Neural-network predictions for known or invented materials (not calculations).

## Fe2 Ge7 Te2 (Imm2)
ML-r2SCAN results
ΔH_f: 0.12 eV atom⁻¹

## As1 Br3 Eu2 Sn1 (P4/mmm)
ML-r2SCAN+rVV10 results
ΔH_f: -1.61 eV atom⁻¹

## O6 Y3 Zr1 (Pm)
ML-r2SCAN+U results
ΔH_f: -3.76 eV atom⁻¹

## Sb8Te15O5 (C2/m)
ML-r2SCAN+rVV10 results
ΔH_f: -0.42 eV atom⁻¹